Surrogate-model predictions

[ML-estimated HSE06] 4H-SiC, complex of K at an interstitial site and a vacancy left by a missing Si atom at nearest-neighbour separation: binding energy for all-neutral constituents = 3.84 eV
[ML-HSE06] germanium, As occupying one Ge site in the first coordination shell of Li at an interstitial site: binding energy at E_F = the valence band's top = -0.33 eV
[ML-estimated HSE06] α-quartz SiO2, substitutional Y on the Si site directly beside an extra N atom between lattice sites (remark: shallow levels aren't counted): ε(-1/-2) above the valence band maximum = 5.36 eV
[estimated HSE06] Hf0.5Zr0.5O2 in hafnia's polar orthorhombic form, with Hf and Zr in alternate (001) planes, complex of Lu in place of one Hf atom and a W atom occupying a Hf site: association energy for Lu_Hf(-1) + W_Hf(0) → Lu_Hf–W_Hf(-1) = 0.03 eV
[surrogate HSE06] monoclinic HfO2, Ca in place of one Hf atom next to an extra, interstitial Mn atom: binding energy with the Fermi level at the conduction band's bottom = -0.16 eV
[ML-estimated HSE06] SiGe, ordered as zinc blende (the real alloy is random), nearest-neighbor pair of an O atom at an interstitial site and a N atom occupying a Ge site: binding energy (positive if they attract) (Fermi level at mid-gap) = 0.88 eV
[surrogate HSE06] m-ZrO2, extra Co atom between lattice sites next to Ca occupying one Zr site: binding energy (positive if they attract) (Ca_Zr(-2) + Co_i(-1) → Ca_Zr–Co_i(-3)) = 0.1 eV
[ML-estimated r2SCAN] Al2O3 in R-3c, Fe interstitial carrying total charge 0, corundum: migration enthalpy = 2.17 eV
[ML-HSE06] wurtzite AlN in P63mc, complex of germanium at an aluminum site and a Si_N substitution: binding energy (positive if they attract) (Ge_Al(+1) + Si_N(+1) → Ge_Al–Si_N(+2)) = 0.12 eV
[surrogate HSE06] C in Fd-3m, complex of boron at a carbon site and an I_C substitution (remark: shallow levels aren't counted): transition level above valence band (+2/+1) = 2.29 eV
[estimated HSE06] wurtzite GaN in P63mc, Al on Ga's site next to Re on Ga's site: binding energy (positive if they attract) (between neutral defects) = 0.02 eV
[ML-predicted HSE06] litharge-type SnO, Hf in place of one Sn atom next to K in place of one Sn atom: binding energy (positive if they attract) (Hf_Sn(0) + K_Sn(-1) → Hf_Sn–K_Sn(-1)) = 0.01 eV
[ML-estimated r2SCAN] Y2O3, vacancy-mediated Li_Y (V_Y partner) in charge state -5, bixbyite: migration barrier = 1.93 eV
[ML-estimated HSE06] zinc blende ZnS, vanadium diffusing interstitially, q = +2: migration barrier = 1.3 eV
[surrogate HSE06] c-In2O3, Hf_In-I_O pair: binding energy with pair and constituents neutral = -0.46 eV
[ML-estimated HSE06] Si-I, Mg on Si's site next to P on Si's site (remark: shallow levels aren't counted): transition level above valence band (+1/0) = 0.15 eV
[ML-predicted HSE06] wurtzite ZnO, first-neighbour pair formed by a single In atom replacing Zn and the Ga-on-O substitution (remark: shallow levels aren't counted): thermodynamic charge transition level (+4/+2) from the valence band = 0.48 eV
[surrogate HSE06] β-Si3N4, tin replacing a silicon atom beside germanium at a silicon site (remark: shallow levels aren't counted): 0/-2 level, VBM-referenced = 4.2 eV
[ML-HSE06] rutile (TiO2), Li_Ti-H_i complex: charge-conserving binding energy for Li_Ti(-1) + H_i(+1) → Li_Ti–H_i(0) = 0.35 eV